Predictions of a model fitted to DFT for real and hypothetical materials (not simulated directly):

Tl2Sr2I3Cl3 [Imm2], at 300 K / ML-r2SCAN / isotopically pure lattice thermal conductivity 0.42 W m⁻¹ K⁻¹
orthorhombic Te$_{2}$PbSeO$_{8}$ [Pbcm, #57], absolute temperature 300 K / ML-r2SCAN / isotopically pure lattice thermal conductivity 1.06 W m⁻¹ K⁻¹
tetragonal MgCa$_{3}$RaRbSbTe$_{4}$ [P4/nmm, #129], temperature: 300 / ML-r2SCAN / isotropic average of the lattice thermal conductivity tensor at 300 K without isotopic disorder (phonon Boltzmann equation, r2SCAN meta-GGA) 2.42 W m⁻¹ K⁻¹
rhombohedral CaHgC$_{2}$O$_{6}$ [R$\bar{3}$, #148] / ML-r2SCAN / isotropic average of the lattice thermal conductivity tensor at 300 K without isotopic disorder (phonon Boltzmann equation, r2SCAN meta-GGA) 2.27 W m⁻¹ K⁻¹
orthorhombic Sc$_{3}$NS$_{3}$ [Pnma, #62], absolute temperature 300 K / ML-r2SCAN / isotopically pure lattice thermal conductivity 4.0 W m⁻¹ K⁻¹
monoclinic Al$_{2}$Ca$_{6}$TeSe$_{5}$S$_{3}$ [C2/m, #12], absolute temperature 300 K / ML-r2SCAN+rVV10 / isotopically pure lattice thermal conductivity 1.71 W m⁻¹ K⁻¹
triclinic C$_{12}$H$_{16}$NiS$_{8}$ [P1, #1], absolute temperature 300 K / ML-r2SCAN / isotopically pure lattice thermal conductivity 1.55 W m⁻¹ K⁻¹
orthorhombic W$_{2}$MoO$_{9}$ [Pnma, #62], temperature: 300 / ML-r2SCAN+rVV10 / isotropic average of the lattice thermal conductivity tensor at 300 K without isotopic disorder (phonon Boltzmann equation, r2SCAN meta-GGA) 5.6 W m⁻¹ K⁻¹